melt-quenched amorphous 51HfO2·25ZrO2·24SiO2
functional: ML-r²SCAN
remark: a learned potential made the glass
static dielectric constant ε0: 15

melt-quenched amorphous W19As61Se20
functional: ML-r²SCAN
remark: a learned potential made the glass
static dielectric constant ε0: 16

amorphous Si37Hf37Al18Zr8 oxide
functional: ML-r²SCAN
remark: a learned potential made the glass
static dielectric constant ε0: 10

melt-quenched amorphous 78ZrO2·22BaO
functional: ML-r²SCAN
remark: a learned potential made the glass
static dielectric constant ε0: 20

melt-quenched amorphous Sb29P6Se65
functional: ML-r²SCAN
remark: a learned potential made the glass
static dielectric constant ε0: 23

melt-quenched amorphous 73.1HfO2·14.3Al2O3·12.6ZnO
functional: ML-r²SCAN
remark: a learned potential made the glass
static dielectric constant ε0: 16

melt-quenched amorphous 27.7Ta2O5·54HfO2·18.2Y2O3
functional: ML-r²SCAN
remark: a learned potential made the glass
static dielectric constant ε0: 19

melt-quenched amorphous 84.4TiO2·15.6La2O3
functional: ML-r²SCAN
remark: a learned potential made the glass
static dielectric constant ε0: 29